Approximate values: calculated results with some random noise added.

Modelling an AlxGa1−xN (x = 0.5625)/AlN heterostructure on a (0001) GaN substrate (remark: this method failed a lab check: barrier for holes) with approximate HSE06+SOC, one finds that the valence band offset ΔEv (positive if lower in the second layer) is 0.06 eV.
If approximate HSE06+SOC is used for a GaSb/Cd0.625Mg0.375S0.25Se0.1875Te0.5625 heterostructure on a (110) GaSb substrate, the resulting valence band offset ΔEv (positive if lower in the second layer) is about 1.4 eV.
The approximate HSE06+SOC prediction for the valence band offset ΔEv (positive if lower in the second layer) of an InxAl1−xP (x = 0.25)/InxAl1−xP (x = 0.375) heterostructure on a (001) GaP0.75Sb0.25 substrate is -0.1 eV.
For reference, the approximate HSE06+SOC valence band offset ΔEv (positive if lower in the second layer) for an AlxGa1−xAs (x = 0.6875)/GaAs heterostructure on a (001) Al0.6875Ga0.3125As substrate is -0.48 eV.
Modelling In0.3125Ga0.6875P0.875Sb0.125/Al0.875Ga0.125As0.75P0.25 on GaAs(001) with approximate HSE06+SOC, one finds that the valence band offset ΔEv (positive if lower in the second layer) is about 0.38 eV.
Here the valence band offset ΔEv (positive if lower in the second layer) for an In0.4375Al0.4375Ga0.125P0.625Sb0.375/In0.125Al0.875P0.5625Sb0.4375 heterostructure on a (001) InP substrate is given by approximate HSE06+SOC as about 0.2 eV.
The approximate HSE06+SOC number for the valence band offset ΔEv (positive if lower in the second layer) of an InxGa1−xAs (x = 0.0625)/AlAs heterostructure on a (001) GaAs substrate is about 0.5 eV.
Using approximate HSE06+SOC, we find that the valence band offset ΔEv (positive if lower in the second layer) for CdS0.25Se0.375Te0.375/MgS0.0625Se0.375Te0.5625 on CdSe0.75Te0.25(001) is 0.26 eV.
Method: approximate dielectric-dependent hybrid+SOC; property: valence band offset ΔEv (positive if lower in the second layer); structure: a KxAg1−xTaO3 (x = 0.5)/CaZrO3 heterostructure on a (001) SrTiO3 substrate; value: about 0.68 eV.
According to approximate dielectric-dependent hybrid+SOC, the valence band offset ΔEv (positive if lower in the second layer) for a SrZrxTi1−xO3 (x = 0.25)/NaxAg1−xNbO3 (x = 0.5) heterostructure on a (001) NdGaO3 substrate equals about -0.9 eV.
Modelling a Hg0.0625Mg0.9375Se0.625Te0.375/Al0.625Ga0.375P0.0625Sb0.9375 heterostructure on a (110) GaSb substrate with approximate HSE06+SOC, one finds that the valence band offset ΔEv (positive if lower in the second layer) is -1.4 eV.
Approximate HSE06+SOC | Al0.5625Ga0.4375As0.375P0.625/In0.3125Al0.6875P on GaP(001) | valence band offset ΔEv (positive if lower in the second layer) | about 0.01 eV
